1. rhombohedral Ga2V4S7 (R3m), vanadium vacancy defect (Va_V): ML-HSE06 hybrid DFT (remark: further charges may be stable) transition level above valence band (0/-1) 0.40 eV
2. interface between Ni(001) and TeO2(100): ML-r2SCAN+rVV10 with HSE06 band edges electron barrier 2.06 eV
3. Se58S18As14Ge10 glass: ML-r2SCAN with HSE06's shift (remark: a learned potential made the glass; this method failed a lab check) predicted Tauc gap 1.83 eV
4. rhombohedral magnesium zirconate (R-3): ML-r2SCAN meta-GGA mean linear thermal expansion at 300 K 8.2 ppm/K
5. SrNiP2O7 (P21/c), Ni and Sr on each other's sites, charge: 0: ML-r2SCAN+U energy to exchange two nearby atoms 2.44 eV
6. film of Fdd2 Ba3P4(110) on R-3 CaPtF6(01-12): ML-r2SCAN+rVV10 (remark: this method failed a lab check) work of separation 1.58 J/m²
7. AgGaS2 (I-42d), (102) surface, from the bulk band edges: ML-HSE06 hybrid DFT ionization energy 6.56 eV
8. orthorhombic Ca2BeO3 (Cmcm): ML-r2SCANh (remark: without LO-TO splitting) highest zone-center phonon frequency 935 cm-1
9. Cu2MoS4 (P-42m), N on S's site: ML-r2SCAN+rVV10 with HSE06 band edges (remark: further charges may be stable) transition level above valence band (+1/0) 0.24 eV
10. cubic Ba6Hf8Cr2O3 (111) surface (Fm-3m): ML-r2SCAN meta-GGA surface energy 0.57 J/m2
11. triclinic Sr4Sn3Ge3Te4S6 (P-1): ML-r2SCAN meta-GGA electronic permittivity 10.4
12. rhombohedral arsenic (R-3m), dilute limit of Co doping: ML-r2SCAN+rVV10 heat of solution from its element 0.95 eV
13. hexagonal Hf3AlC2 (0001) surface (P63/mmc): ML-r2SCAN+rVV10 work function 4.67 eV
14. In2O3-SnO2-Al2O3-ZnO glass (molar ratio 28.5:41.7:10.4:19.4): ML-r2SCAN meta-GGA (remark: a learned potential made the glass) static dielectric constant 14.5
15. junction between SrSnO3 and PbHf0.25Zr0.75O3 grown on PrScO3(001): an ML model of a dielectric-dependent hybrid+SOC (remark: this method failed a lab check) hole barrier from the first layer into the second -1.42 eV
16. cubic Cs2Ge2Te3 (I213): ML-r2SCAN meta-GGA predicted band gap 1.59 eV
17. trigonal KEu2Cl6 (P-31m): ML-r2SCAN+rVV10 plasma frequency 0.27 eV
18. monoclinic Ag2CdSnSe4 (Pc): ML-r2SCAN meta-GGA electronic permittivity by r2SCAN 8.5
19. a-Ti0.8Hf0.2O2/InGaAs2 stack: ML-r2SCAN with hybrid band edges (remark: a learned potential made the glass; this method failed a lab check) electron barrier 1.57 eV
20. cubic ZrTi7N8 (Fm-3m), nitrogen vacancy (Vac_N) diffusion, path: the easiest: ML-r2SCAN on a learned potential's paths migration barrier 3.28 eV
21. Zr3NiAl2C (Fd-3m): ML-r2SCAN meta-GGA formation energy -0.76 eV/atom
22. Cmcm Hf3AlN(001) deposited on P-4m2 AlInAs2(100) [zincblende (110)]: ML-r2SCAN+rVV10 with HSE06 band edges (remark: this method failed a lab check) electron barrier 0.47 eV
23. In0.375Ga0.625As0.0625Sb0.9375/In0.0625Al0.9375Sb on In0.125Al0.875Sb(001): ML-HSE06+SOC (remark: this method failed a lab check) hole barrier from the first layer into the second 0.43 eV
24. La2O3-SiO2 glass (molar ratio 57.5:42.5): ML-HSE06 hybrid DFT (remark: a learned potential made the glass) predicted gap with tail states 5.25 eV
25. dolomite-type MgSn(BO3)2, nitrogen replacing oxygen (N_O), at the defect's most favorable μ limit: ML-r2SCAN with HSE06 band edges (remark: further charges may be stable) formation energy with Fermi level in mid gap 2.95 eV
26. Mn2PtSb6 (P-31m): ML-r2SCAN meta-GGA predicted band gap 0.00 eV
27. hexagonal Os2B3 (P63/mmc): ML-r2SCAN meta-GGA formation energy -0.26 eV/atom
28. ZnIn2SnO6 (R3), Ni on In's site: an ML model of the study of a defect (r2SCAN, against HSE06's band edges) (remark: further charges may be stable) defect's formation energy in mid-gap, under the growth that favours it 0.80 eV
29. fcc magnesium, dilute limit of Se doping: ML-r2SCAN meta-GGA heat of solution from its element -0.84 eV
30. monoclinic Sc4SiS8 (P21/c), silicon vacancy defect (Vac_Si): ML-r2SCAN with HSE06 band edges (remark: further charges may be stable) transition level above valence band (0/-1) 1.38 eV
31. Co(0001) on KCl(110) (rock salt structure): ML-r2SCAN+rVV10 with HSE06 band edges electron barrier 2.51 eV
32. tetragonal Y2Sc4Hg5Pd10RhAu2 (100) surface (P4/mmm): ML-r2SCAN meta-GGA adsorption energy of OH by r2SCAN -1.57 eV